# Learned estimates of DFT results for possibly hypothetical materials

[ML-r2SCAN] Ni(Ru) alloy at 700 K: ΔG_seg (bulk → GB) = -0.23 eV
[ML-r2SCAN] W in Al at 550 K: ΔG_seg (bulk → GB) = -0.36 eV
[ML-r2SCAN] C solute in hcp Co at 450 K: ΔG_seg (bulk → GB) = -0.57 eV
[ML-r2SCAN] Al(Mn) alloy at 400 K: ΔG_seg (bulk → GB) = -0.10 eV
[ML-r2SCAN] Pd(Ti) alloy at 750 K: ΔG_seg (bulk → GB) = -0.01 eV
[ML-r2SCAN] Cu(Au) alloy at 550 K: ΔG_seg (bulk → GB) = -0.33 eV
[ML-r2SCAN] W(Sb) alloy at 900 K: ΔG_seg (bulk → GB) = -1.80 eV
[ML-r2SCAN] Rh(Ta) alloy at 400 K: ΔG_seg (bulk → GB) = -0.20 eV
[ML-r2SCAN] Mn in Pt at 600 K: ΔG_seg (bulk → GB) = 0.09 eV
[ML-r2SCAN] Ti(Fe) alloy at 500 K: ΔG_seg (bulk → GB) = -0.39 eV
[ML-r2SCAN] Ni(Si) alloy at 700 K: ΔG_seg (bulk → GB) = -0.39 eV
[ML-r2SCAN] Al(Ta) alloy at 700 K: ΔG_seg (bulk → GB) = -0.31 eV
[ML-r2SCAN] Br in Cu at 650 K: ΔG_seg (bulk → GB) = -1.13 eV
[ML-r2SCAN] Ni(Cd) alloy at 750 K: ΔG_seg (bulk → GB) = -0.72 eV
[ML-r2SCAN] W(Os) alloy at 900 K: ΔG_seg (bulk → GB) = -1.19 eV
[ML-r2SCAN] Ta(Te) alloy at 900 K: ΔG_seg (bulk → GB) = -0.92 eV